Surrogate-model predictions

At the ML-estimated HSE06 level, the nearest-neighbour configuration of Nb substituting for Ga and P substituting for Ga in zinc-blende GaAs in F-43m shows a charge-neutral pair binding energy of 0.38 eV.
At the estimated HSE06 level, a nearest-neighbor pair of a F atom at an interstitial site and a Co interstitial in diamond cubic Si in Fd-3m shows a E_B (neutral) of 1.57 eV.
According to ML-predicted HSE06, the nearest-neighbour pair of the F_Si substitutional defect and the Al-on-C substitution in 4H-SiC has a binding energy (attraction positive) for Al_C(+1) + F_Si(+1) → Al_C–F_Si(+2) of 3.44 eV.
At the estimated HSE06 level, Be on the Zr sublattice paired with Zr substituting for O at nearest-neighbour distance in monoclinic ZrO2 shows a binding energy of the complex formed via Be_Zr(-2) + Zr_O(+4) → Be_Zr–Zr_O(+2) of 4.4 eV.
According to estimated HSE06, B on the Al site next to a Ca_Al substitution in α-Al2O3 has a complex binding energy with E_F at mid-gap of 0.48 eV.
At the estimated HSE06 level, the O interstitial and the Al-on-Hf substitution side by side in m-HfO2 shows an energy gain upon Al_Hf(-1) + O_i(0) → Al_Hf–O_i(-1) of 0.63 eV.
At the ML-predicted HSE06 level, an extra, interstitial Cu atom beside P at a W site in 2H-WS2 in P63/mmc shows an energy lowering upon pairing, P_W(-1) + Cu_i(+1) → P_W–Cu_i(0) of 0.98 eV.
At the surrogate HSE06 level, one Fe atom in place of a host Cd atom next to W substituting for Cd in zinc-blende CdTe in F-43m shows a fixed-charge binding energy for Fe_Cd(0) + W_Cd(0) → Fe_Cd–W_Cd(0) of 0.13 eV.
According to estimated HSE06, the Ca-on-Si substitution in the first coordination shell of the Ba-on-Zr substitution in zircon, ZrSiO4 has a complex binding energy with E_F at mid-gap of -0.94 eV.
At the ML-predicted HSE06 level, an extra, interstitial Mn atom beside Fe on the La site in hexagonal La2O3 shows an energy lowering upon pairing, Fe_La(0) + Mn_i(+1) → Fe_La–Mn_i(+1) of 1.37 eV.
At the ML-predicted HSE06 level, the nearest-neighbour configuration of O on the C sublattice and the C interstitial in diamond (C) shows a binding energy (positive if they attract) (between neutral defects) of 5.34 eV.
According to ML-predicted HSE06, K replacing a Ga atom next to substitutional N on the As sublattice in In0.5Ga0.5As, with In and Ga in alternate (001) planes (the real alloy is mostly random) has an energy lowering upon pairing, K_Ga(-1) + N_As(0) → K_Ga–N_As(-1) of 1.07 eV.
According to surrogate HSE06, hydrogen at an interstitial site complexed with vanadium at an interstitial site in diamond-cubic germanium in Fd-3m has an E_bind for neutral pair from neutral constituents (positive = bound) of 2.01 eV.
According to ML-estimated HSE06, one O atom in an interstitial position adjacent to F at a site normally held by N in wurtzite GaN has a fixed-charge binding energy for F_N(+2) + O_i(-2) → F_N–O_i(0) of 4.31 eV.
At the estimated HSE06 level, the N-on-O substitution immediately neighbouring one Ti atom in place of a host In atom in bixbyite In2O3 shows a pair binding energy at total charge +4 of -0.53 eV.
At the ML-estimated HSE06 level, the nearest-neighbour configuration of a vacancy left by a missing N atom and the O_i defect in β-Si3N4 shows a pair binding energy at total charge +2 of 3.03 eV.